Learned estimates of DFT results for real and hypothetical materials:

When Fm-3m Pt(111) on Fm-3m Co2MnAl(100) is calculated with ML-r²SCAN+rVV10 (remark: this method failed a lab check), the work of separation is 5.18 J/m².
When the RbLaS2(0001)/BaF2(111) interface is calculated with ML-r²SCAN+rVV10 (remark: this method failed a lab check), the work of separation is 0.23 J/m².
When the YH2(110)/Ta6S(10-1) interface is calculated with ML-r²SCAN+rVV10 (remark: this method failed a lab check), the work of separation is 2.29 J/m².
We ran ML-r²SCAN+rVV10 on the Cu3VS4(110)/CaPtO3(001) interface (remark: this method failed a lab check) and found that its work of separation is 1.27 J/m².
We ran ML-r²SCAN+rVV10 on the Ni(111)/cubic CdS(100) interface (remark: this method failed a lab check) and found that its work of separation is 2.10 J/m².
When P63/mmc Pt2B(0001) on R-3m Sb(0001) is calculated with ML-r²SCAN+rVV10 (remark: this method failed a lab check), the work of separation is 1.74 J/m².
We ran ML-r²SCAN+rVV10 on the AuSn(10-10)/bcc W(110) interface (remark: this method failed a lab check) and found that its work of separation is 2.88 J/m².
When the LaSn3(100)/Cs2PtCl6(100) interface is calculated with ML-r²SCAN+rVV10 (remark: this method failed a lab check), the work of separation is 0.33 J/m².